Neural-network predictions for materials that may not exist (not first-principles results)

Calculations on the (111) surface of cubic Sc3In with ML-r2SCAN yield a tensile surface stress averaged over directions of 0.79 N/m.
With ML-r2SCAN+U, we obtain for the (2-1-12) surface of ZnNiSnF6 [P-31c, #163] a tensile surface stress averaged over directions of 0.28 N/m.
With ML-r2SCAN, we obtain for the (331) surface of SrAgRh4 [F-43m, #216] a tensile surface stress averaged over directions of 1.32 N/m.
With ML-r2SCAN, we obtain for the (001) surface of IrSc [Pnma, #62] a tensile surface stress averaged over directions of 1.73 N/m.
With ML-r2SCAN, we obtain for the (110) surface of NiAs3 [Im-3] a tensile surface stress averaged over directions of 0.64 N/m.
With ML-r2SCAN+rVV10, we obtain for the (101) surface of P2S3 (diphosphorus trisulfide) [Pnma, #62] a tensile surface stress averaged over directions of 0.14 N/m.
With ML-r2SCAN, we obtain for the (011) surface of VCr2FeAs2O12 [P-1, #2] a tensile surface stress averaged over directions of 0.78 N/m.
With ML-r2SCAN, we obtain for the (120) surface of SrCu3O4 [Cmmm, #65] a tensile surface stress averaged over directions of 0.82 N/m.
Calculations on the (11-20) surface of Ge4S3Se [R3m, #160] with ML-r2SCAN+rVV10 yield a tensile surface stress averaged over directions of 0.34 N/m.
Calculations on the (10-11) surface of Ca8PdAu4 [R-3m, #166] with ML-r2SCAN yield a tensile surface stress averaged over directions of 0.33 N/m.
Calculations on the (01-1) surface of C12H8CdN8S2 [P-1, #2] with ML-r2SCAN+rVV10 yield a tensile surface stress averaged over directions of 0.12 N/m.
Calculations on the (100) surface of RhGa [Pm-3m] with ML-r2SCAN yield a tensile surface stress averaged over directions of 1.96 N/m.
With ML-r2SCAN, we obtain for the (10-10) surface of Ba3(AlO3)P [P6_3/mmc, #194] a tensile surface stress averaged over directions of 0.34 N/m.
Calculations on the (0001) surface of Ca4Sb2O9 [P-3c1] with ML-r2SCAN yield a tensile surface stress averaged over directions of -0.76 N/m.
Calculations on the (10-14) surface of Na3PSe3S [R3c, #161] with ML-r2SCAN yield a tensile surface stress averaged over directions of 0.22 N/m.
With ML-r2SCAN, we obtain for the (10-11) surface of SrSb2O6 [P-31m] a tensile surface stress averaged over directions of 0.95 N/m.
With ML-r2SCAN+rVV10, we obtain for the (100) surface of KPdAsS4 [I4/mcm, #140] a tensile surface stress averaged over directions of 0.08 N/m.
Calculations on the (001) surface of Sr3Ti2O7 [I4/mmm, #139] with ML-r2SCAN yield a tensile surface stress averaged over directions of 1.30 N/m.
With ML-r2SCAN, we obtain for the (110) surface of Zn3SbTe2Ru2 [P-43m] a tensile surface stress averaged over directions of 0.92 N/m.
With ML-r2SCAN, we obtain for the (001) surface of Ba5Sr4Ag4 [I4/m, #87] a tensile surface stress averaged over directions of 0.17 N/m.
Calculations on the (001) surface of K18RaTi7O24 [P1, #1] with ML-r2SCAN yield a tensile surface stress averaged over directions of 0.09 N/m.
With ML-r2SCAN, we obtain for the (100) surface of Ca2YIn2 [Pnma, #62] a tensile surface stress averaged over directions of 0.49 N/m.
With ML-r2SCAN, we obtain for the (110) surface of TiNi5 [F-43m, #216] a tensile surface stress averaged over directions of 1.76 N/m.
With ML-r2SCAN, we obtain for the (100) surface of K (potassium) [Im-3m, #229] a tensile surface stress averaged over directions of 0.06 N/m.
With ML-r2SCAN, we obtain for the (111) surface of Co4IrPd4 [Cmcm, #63] a tensile surface stress averaged over directions of 1.85 N/m.
With ML-r2SCAN, we obtain for the (101) surface of ZrCrGe [Pnma, #62] a tensile surface stress averaged over directions of 0.53 N/m.
With ML-r2SCAN, we obtain for the (111) surface of Sr2TlReO6 [Fm-3m, #225] a tensile surface stress averaged over directions of 1.13 N/m.
With ML-r2SCAN, we obtain for the (111) surface of TbZn2In [Fm-3m, #225] a tensile surface stress averaged over directions of 1.37 N/m.
Calculations on the (110) surface of SnSi [F-43m] with ML-r2SCAN yield a tensile surface stress averaged over directions of 0.60 N/m.
With ML-r2SCAN+rVV10, we obtain for the (100) surface of C3H8Br5N2NaO2Os [P-1, #2] a tensile surface stress averaged over directions of 0.11 N/m.
With ML-r2SCAN+rVV10, we obtain for the (101) surface of SnIn3Te2 [I4/mmm, #139] a tensile surface stress averaged over directions of 0.44 N/m.
Calculations on the (110) surface of Ba3Cu2Ga9 [Immm, #71] with ML-r2SCAN yield a tensile surface stress averaged over directions of 0.71 N/m.